Neural-network predictions for real and hypothetical materials (not first-principles results):

| Compound | Symmetry | System | Theory | Formation energy [eV] |
|---|---|---|---|---|
| Mg2Ag8Zn | Imm2 | neutral Ag vacancy, Ag-rich | ML-DFT-r2SCAN | 0.6 |
| Ca2Mn9O13 | P-1, triclinic | neutral oxygen monovacancy (VO), O-rich | ML-DFT-r2SCAN | 3.8 |
| BiZnNbO6 | P-421m, tetragonal | neutral oxygen monovacancy (VO), O-rich | ML-DFT-r2SCAN | 1.0 |
| MgBeAlNbN4 | Pc, monoclinic | neutral nitrogen monovacancy (VN), N-rich | ML-DFT-r2SCAN | 4.3 |
| Ta6Ru5Rh | C2/m | neutral Ru vacancy, Ru-rich | ML-DFT-r2SCAN | 2.5 |
| Pb4Ti3SO13 | R3m | neutral O vacancy, O-rich | ML-r2SCAN+U | 2.6 |
| moncheite (platinum ditelluride) | - | neutral tellurium monovacancy (VTe), Te-rich | ML-r2SCAN+rVV10 | 1.8 |
| Ba3Si23 | Pm-3n, cubic | neutral silicon monovacancy (VSi), Si-rich | ML-DFT-r2SCAN | 0.6 |
| NiAuAs4 | P21/c, monoclinic | neutral arsenic monovacancy (VAs), As-rich | ML-DFT-r2SCAN | 1.2 |
| AgCuCdGeTi4 | I-4, tetragonal | neutral copper monovacancy (VCu), Cu-rich | ML-DFT-r2SCAN | 1.4 |
| Y6Mn3Au3CN2 | Imm2 | neutral Mn vacancy, Mn-rich | ML-DFT-r2SCAN | 1.5 |
| hafnium zirconate (HfZrO4) | P-4m2, tetragonal | neutral oxygen monovacancy (VO), O-rich | ML-DFT-r2SCAN | 6.3 |
| KBa2Ga6Cu2Rh4 | C2 | neutral K vacancy, K-rich | ML-DFT-r2SCAN | 1.1 |
| Sm2O3 | Ia-3 | neutral Sm vacancy, Sm-rich | ML-r2SCAN+U | 13.7 |
| Ti2SiB | P63/mmc, hexagonal | neutral boron monovacancy (VB), B-rich | ML-DFT-r2SCAN | 2.3 |